the interface between a-Sc$_{0.9}$Al$_{0.1}$O$_{1.5}$ and GaAs was studied in ML-r2SCAN with hybrid band edges (remark: a learned potential made the glass; this method failed a lab check), where its conduction-band offset ΔE$_{c}$ (barrier for electrons) equals 2.05 eV.